Estimates from a network trained on simulations for possibly hypothetical materials

In₀.₃₁₂₅Ga₀.₆₈₇₅As₀.₁₈₇₅Sb₀.₈₁₂₅–MgSe₀.₉₃₇₅Te₀.₀₆₂₅ heterointerface on a (110) GaAs₀.₇₅Sb₀.₂₅ substrate | ML-HSE06 with spin–orbit coupling (remark: this method failed a lab check) | CBO (MgSe₀.₉₃₇₅Te₀.₀₆₂₅ relative to In₀.₃₁₂₅Ga₀.₆₈₇₅As₀.₁₈₇₅Sb₀.₈₁₂₅): 0.50 eV
In0.25Ga0.75As0.1875Sb0.8125/InAs0.0625P0.9375 on GaSb(001) | ML-HSE06 with spin–orbit coupling (remark: this method failed a lab check) | CBO (InAs₀.₀₆₂₅P₀.₉₃₇₅ relative to In₀.₂₅Ga₀.₇₅As₀.₁₈₇₅Sb₀.₈₁₂₅): -0.16 eV
Zn0.625Mg0.375S0.5625Se0.4375/Al0.125Ga0.875As on GaAs(001) | ML-HSE06 with spin–orbit coupling (remark: this method failed a lab check) | CBO (Al₀.₁₂₅Ga₀.₈₇₅As relative to Zn₀.₆₂₅Mg₀.₃₇₅S₀.₅₆₂₅Se₀.₄₃₇₅): -0.13 eV
In₀.₃₇₅Al₀.₆₂₅As–AlAs₀.₃₁₂₅P₀.₃₇₅Sb₀.₃₁₂₅ heterointerface on a (001) InP substrate | ML-HSE06 with spin–orbit coupling (remark: this method failed a lab check) | CBO (AlAs₀.₃₁₂₅P₀.₃₇₅Sb₀.₃₁₂₅ relative to In₀.₃₇₅Al₀.₆₂₅As): -0.12 eV
Ge₀.₈₇₅Sn₀.₁₂₅–Si₀.₄₀₆₂₅Ge₀.₅₉₃₇₅ heterointerface on a (001) GaAs substrate | ML-HSE06 with spin–orbit coupling (remark: this method failed a lab check) | CBO (Si₀.₄₀₆₂₅Ge₀.₅₉₃₇₅ relative to Ge₀.₈₇₅Sn₀.₁₂₅): -0.07 eV
Hg₀.₂₅Cd₀.₇₅S₀.₀₆₂₅Te₀.₉₃₇₅–MgSe₀.₃₁₂₅Te₀.₆₈₇₅ heterointerface on a (001) CdTe substrate | ML-HSE06 with spin–orbit coupling (remark: this method failed a lab check) | CBO (MgSe₀.₃₁₂₅Te₀.₆₈₇₅ relative to Hg₀.₂₅Cd₀.₇₅S₀.₀₆₂₅Te₀.₉₃₇₅): 1.17 eV
In0.25Ga0.75As/Al0.875Ga0.125As on In0.25Ga0.75As(001) | ML-HSE06 with spin–orbit coupling (remark: this method failed a lab check) | CBO (Al₀.₈₇₅Ga₀.₁₂₅As relative to In₀.₂₅Ga₀.₇₅As): 0.50 eV
In₀.₅₆₂₅Ga₀.₄₃₇₅As₀.₃₁₂₅P₀.₆₈₇₅–Al₀.₃₁₂₅Ga₀.₆₈₇₅As heterointerface on a (110) Zn₀.₀₆₂₅Cd₀.₉₃₇₅S substrate | ML-HSE06 with spin–orbit coupling (remark: this method failed a lab check) | CBO (Al₀.₃₁₂₅Ga₀.₆₈₇₅As relative to In₀.₅₆₂₅Ga₀.₄₃₇₅As₀.₃₁₂₅P₀.₆₈₇₅): 0.16 eV
In0.875Ga0.125As0.875Sb0.125/Al0.6875Ga0.3125Sb on GaSb(110) | ML-HSE06 with spin–orbit coupling (remark: this method failed a lab check) | CBO (Al₀.₆₈₇₅Ga₀.₃₁₂₅Sb relative to In₀.₈₇₅Ga₀.₁₂₅As₀.₈₇₅Sb₀.₁₂₅): 1.40 eV
CdTe–In₀.₂₅Al₀.₇₅As₀.₁₂₅Sb₀.₈₇₅ heterointerface on a (001) GaAs substrate | ML-HSE06 with spin–orbit coupling (remark: this method failed a lab check) | CBO (In₀.₂₅Al₀.₇₅As₀.₁₂₅Sb₀.₈₇₅ relative to CdTe): 0.31 eV
In₀.₂₅Ga₀.₇₅N–ZnO heterointerface on a (0001) GaN substrate | ML-HSE06 with spin–orbit coupling (remark: this method failed a lab check) | CBO (ZnO relative to In₀.₂₅Ga₀.₇₅N): 0.30 eV
In0.1875Al0.8125As0.6875P0.3125/In0.4375Al0.4375Ga0.125As0.3125P0.6875 on GaAs(001) | ML-HSE06 with spin–orbit coupling (remark: this method failed a lab check) | CBO (In₀.₄₃₇₅Al₀.₄₃₇₅Ga₀.₁₂₅As₀.₃₁₂₅P₀.₆₈₇₅ relative to In₀.₁₈₇₅Al₀.₈₁₂₅As₀.₆₈₇₅P₀.₃₁₂₅): 0.12 eV